These calculated values have been blurred a little, so none is exact.

The entry for the In0.25Ga0.75Sb–InAs0.5625Sb0.4375 heterointerface on In0.25Ga0.75Sb(110) records the approximate HSE06 with spin–orbit coupling E_c(InAs0.5625Sb0.4375) - E_c(In0.25Ga0.75Sb) as -0.73 eV.
Density functional theory with approximate HSE06 with spin–orbit coupling puts the E_c(CdS0.75Se0.25) - E_c(ZnTe) for the ZnTe–CdS0.75Se0.25 heterointerface on ZnTe(001) at -0.95 eV.
Next is GaP/AlAs0.125P0.875 on AlAs0.125P0.875(001), where approximate HSE06 with spin–orbit coupling puts the E_c(AlAs0.125P0.875) - E_c(GaP) at -0.14 eV.
Result for the In0.125Ga0.875As0.6875Sb0.3125–AlAs0.75Sb0.25 heterointerface on GaAs(001), approximate HSE06 with spin–orbit coupling level, E_c(AlAs0.75Sb0.25) - E_c(In0.125Ga0.875As0.6875Sb0.3125): about -0.27 eV.
Property: E_c(In0.1875Al0.4375Ga0.375P) - E_c(GaAs); system: the GaAs–In0.1875Al0.4375Ga0.375P heterointerface on AlAs0.375P0.625(001); approximate HSE06 with spin–orbit coupling value: -0.27 eV.
Question: For the Ca0.5Pb0.5Hf0.25Sn0.75O3–K0.5Na0.5NbO3 heterointerface on NdScO3(001) (remark: this method failed a lab check: barrier for electrons), what is the E_c(K0.5Na0.5NbO3) - E_c(Ca0.5Pb0.5Hf0.25Sn0.75O3) in approximate dielectric-dependent hybrid with spin–orbit coupling? Answer: -1.84 eV.
The E_c(Hg0.25Mg0.75S0.9375Te0.0625) - E_c(CdS0.8125Se0.1875) obtained with approximate HSE06 with spin–orbit coupling for the CdS0.8125Se0.1875–Hg0.25Mg0.75S0.9375Te0.0625 heterointerface on InP(001) is 0.5 eV.
Estimated E_c(InAs) - E_c(In0.25Al0.75As0.375Sb0.625) for the In0.25Al0.75As0.375Sb0.625–InAs heterointerface on InAs(001) (approximate HSE06 with spin–orbit coupling): -1.3 eV.
Approximate HSE06 with spin–orbit coupling E_c(ZnS0.125Se0.875) - E_c(ZnSe0.75Te0.25) for the ZnSe0.75Te0.25–ZnS0.125Se0.875 heterointerface on ZnSe(110): -0.14 eV.
Note on the In0.25Al0.625Ga0.125N–GaN heterointerface on ZnO(0001): E_c(GaN) - E_c(In0.25Al0.625Ga0.125N) with approximate HSE06 with spin–orbit coupling is -0.06 eV.
The short answer is that the approximate HSE06 with spin–orbit coupling E_c(InAs0.9375Sb0.0625) - E_c(GaAs0.1875Sb0.8125) for the GaAs0.1875Sb0.8125–InAs0.9375Sb0.0625 heterointerface on GaSb(001) is about -0.76 eV.
Next is the In0.4375Ga0.5625As–In0.5625Ga0.4375As heterointerface on InP(001), where approximate HSE06 with spin–orbit coupling puts the E_c(In0.5625Ga0.4375As) - E_c(In0.4375Ga0.5625As) at -0.13 eV.
For the GaSb–Al0.9375Ga0.0625As0.3125Sb0.6875 heterointerface on GaSb(001), the E_c(Al0.9375Ga0.0625As0.3125Sb0.6875) - E_c(GaSb) at the approximate HSE06 with spin–orbit coupling level of theory is about 0.1 eV.
The approximate HSE06 with spin–orbit coupling result for the E_c(InAs0.25P0.75) - E_c(In0.5625Ga0.4375As) of In0.5625Ga0.4375As/InAs0.25P0.75 on InP(001) is about 0.16 eV.
Estimated E_c(β-Ga2O3) - E_c(β-Al1.25In0.25Ga0.5O3) for β-Al1.25In0.25Ga0.5O3/β-Ga2O3 on β-Al1.25In0.25Ga0.5O3(−201) (approximate dielectric-dependent hybrid with spin–orbit coupling): -1.1 eV.
With exchange and correlation described by approximate HSE06 with spin–orbit coupling, the E_c(Ge) - E_c(AlAs0.125P0.8125Sb0.0625) for the AlAs0.125P0.8125Sb0.0625–Ge heterointerface on GaAs(110) (remark: this method failed a lab check: barrier for electrons) is about 0.0 eV.
